Ba7Ta16TcO48 (space group Cm) by ML-DFT (r2SCAN) -> hole effective mass mp* 28 m_e
1L h-BN/Y (10-10) interface by ML-r²SCAN+rVV10 with HSE06 band edges (remark: this method failed a lab check) -> n-type barrier height 1.4 eV
Hf3ZnN (space group Cmcm), neutral V(N), in the nitrogen-rich limit by ML-DFT (r2SCAN) -> E_f 4.8 eV
Er2NiPd (space group Amm2) by ML-DFT (r2SCAN) -> ΔHf -0.7 eV per atom
Cu2MnGeS4 (space group I-42m) by ML-DFT (r2SCAN) -> hole effective mass mp* 1.4 m_e
Gd3CaO (space group Pm-3m) by ML-PBEsol + spin-orbit coupling -> electron-phonon resistivity at 300 K 64 micro-ohm cm
melt-quenched amorphous W16.9Al11.6Sc4.6O50.9N16.1 by ML-DFT (r2SCAN) (remark: a learned potential made the glass) -> formation energy -2.2 eV per atom
NdOsSi3 (space group I4mm) by ML-DFT (r2SCAN) (remark: without LO-TO splitting) -> highest phonon wavenumber at q = 0 (without LO–TO splitting) 400 1/cm
Li3PO4 (space group P-43n), Li migration by the vacancy mechanism, charge: 1, path: the easiest by ML-HSE06 on a learned potential's paths -> migration energy barrier 0.5 eV
Zr (0001) coating on NaTaO3 (120) by ML-r²SCAN+rVV10 (remark: this method failed a lab check) -> work of separation 2.1 J m⁻²
Ta2AuS6 (space group C2/m) by ML-DFT (r2SCAN) -> bulk modulus B0 37 GPa
PdGeS3 (space group C2/m), Lu(Pd) by an ML model of the study of a defect (r²SCAN+rVV10, against HSE06's band edges) (remark: further charges may be stable) -> E_form (mid-gap Fermi level, growth conditions favoring the defect) 1.4 eV